formula; theory; remark; result
amorphous Si52Mg39Ta5Al4 oxide; ML-r2SCAN; a learned potential made the glass; predicted Eg (with band tails) 4.28 eV
amorphous 41.8Ta2O5–26.4Al2O3–13.6La2O3–18.2SiO2 (mol%); ML-r2SCAN; a learned potential made the glass; predicted Eg (with band tails) 3.90 eV
amorphous Si0.55Sc0.28La0.17O1.142N0.422; ML-r2SCAN; a learned potential made the glass; predicted Eg (with band tails) 3.28 eV
amorphous La0.45Si0.38Al0.17O0.972N0.479; ML-HSE06; a learned potential made the glass; predicted Eg (with band tails) 4.02 eV
amorphous Si52Ta48 oxynitride with 5% N; ML-HSE06; a learned potential made the glass; predicted Eg (with band tails) 4.38 eV
amorphous Sb37Ga22S30Se11; ML-HSE06; a learned potential made the glass; predicted bandgap without tail states 1.71 eV
amorphous As31Sb4Se40Te25; ML-r²SCAN+D3; a learned potential made the glass; predicted bandgap without tail states 1.31 eV
amorphous Ge34Si15S51; ML-HSE06; a learned potential made the glass; predicted bandgap without tail states 2.29 eV
amorphous Si13Se72Te15; ML-HSE06; a learned potential made the glass; predicted bandgap without tail states 2.01 eV
amorphous As53Ge11Se21Te15; ML-HSE06; a learned potential made the glass; predicted bandgap without tail states 1.67 eV
amorphous Sb22Te50Se28; ML-r²SCAN+D3; a learned potential made the glass; predicted bandgap without tail states 0.92 eV
amorphous Si0.61La0.23Al0.16O1.078N0.484; ML-r2SCAN; a learned potential made the glass; predicted Eg (with band tails) 3.31 eV
amorphous 82.4SiO2–9.4Al2O3–8.2La2O3 (mol%); ML-r2SCAN; a learned potential made the glass; predicted Eg (with band tails) 4.40 eV
amorphous Si0.6Sc0.36La0.04O1.243N0.371; ML-r2SCAN; a learned potential made the glass; predicted Eg (with band tails) 3.31 eV
amorphous 47Al2O3–27Y2O3–26.1SiO2 (mol%); ML-HSE06; a learned potential made the glass; predicted Eg (with band tails) 5.42 eV
amorphous Si0.58Al0.42O1.583N0.138; ML-HSE06; a learned potential made the glass; predicted Eg (with band tails) 5.01 eV
amorphous S88La12 oxide; ML-HSE06; a learned potential made the glass; predicted Eg (with band tails) 5.40 eV
amorphous Ge25Sb20Si10Te34Se11; ML-r²SCAN+D3; a learned potential made the glass; predicted bandgap without tail states 1.09 eV
amorphous Sb18Ge11Se71; ML-HSE06; a learned potential made the glass; predicted bandgap without tail states 1.90 eV
amorphous Si0.49Al0.43La0.08O1.544N0.134; ML-HSE06; a learned potential made the glass; predicted Eg (with band tails) 4.87 eV
amorphous Sb20As15Se17S48; ML-r²SCAN+D3; a learned potential made the glass; predicted bandgap without tail states 1.67 eV
amorphous Si51Gd28Al21 oxide; ML-r2SCAN; a learned potential made the glass; predicted Eg (with band tails) 4.42 eV
amorphous Ga24Ge4Se72; ML-HSE06; a learned potential made the glass; predicted bandgap without tail states 1.96 eV
amorphous Ge20Si13Sb9Te39Se19; ML-HSE06; a learned potential made the glass; predicted bandgap without tail states 1.62 eV